Estimated by a model fitted to DFT

hexagonal tantalum diboride (10-11) on a C15 MgCu2(111) substrate
functional: surrogate r²SCAN+rVV10
work of separation: 3.05 J/m²

monoclinic Cu2SiS3(010) on a cubic rubidium hexachloroplumbate (110) substrate
functional: surrogate r²SCAN+rVV10
work of separation: 0.48 J/m²

tetragonal TaMoN(001) on a PbFCl-type barium hydride bromide (001) substrate
functional: surrogate r²SCAN+rVV10
remark: this method failed a lab check: work of separation
work of separation: 0.71 J/m²

tetragonal copper indium sulfide (110) on a cubic copper niobium sulfide (110) substrate
functional: surrogate r²SCAN+rVV10
work of separation: 0.79 J/m²